1. BiTaO4 in C2/c, (301) surface, from the bulk band edges: ML-DFT (r2SCAN) ionization energy 6.87 eV
2. Pb2ZrGeO6 in R3m, (10-11) surface, from the bulk band edges: ML-r2SCAN+U ionization energy 5.94 eV
3. Al9CaLaO18Zr(10-10) slab in P63/m, from the bulk band edges: ML-DFT (r2SCAN) ionization energy 7.28 eV
4. Ag3K2O12RbTmV3(011) slab in P-1, from the bulk band edges: ML-DFT (r2SCAN) (remark: 4f levels left out) ionization energy 5.19 eV
5. YScO3 in R-3c, (11-20) surface, from the bulk band edges: ML-DFT (r2SCAN) ionization energy 6.37 eV
6. As2Ni2S8Sr(01-12) slab in R-3, from the bulk band edges: ML-hybrid DFT (HSE06) ionization energy 6.56 eV
7. Mg2O4Si(041) slab in Pbam, from the bulk band edges: ML-DFT (r2SCAN) ionization energy 6.31 eV
8. NiV2O6 in C2/m, (10-1) surface, from the bulk band edges: ML-r2SCAN+U ionization energy 8.14 eV
9. La2MgSe5Zn(010) slab in Cmc21, from the bulk band edges: ML-hybrid DFT (HSE06) ionization energy 6.13 eV
10. CH7N7O4(11-1) slab in Pc, from the bulk band edges: ML-hybrid DFT (HSE06) ionization energy 7.44 eV
11. B8EuF32Mg3(100) slab in P-1, from the bulk band edges: ML-hybrid DFT (HSE06) ionization energy 7.10 eV
12. Ba5Hf4O13 in I4/mmm, (001) surface, from the bulk band edges: ML-hybrid DFT (HSE06) ionization energy 4.69 eV
13. BiInSe3(001) slab in Pnma, from the bulk band edges: ML-hybrid DFT (HSE06) ionization energy 6.07 eV
14. AsAuK2S4(110) slab in I-4, from the bulk band edges: ML-DFT (r2SCAN) ionization energy 4.67 eV
15. Br3O2Re(111) slab in P21/c, from the bulk band edges: ML-r2SCAN+rVV10 ionization energy 7.19 eV
16. Ag2C12F8N4(001) slab in C2/c, from the bulk band edges: ML-r2SCAN+rVV10 ionization energy 5.98 eV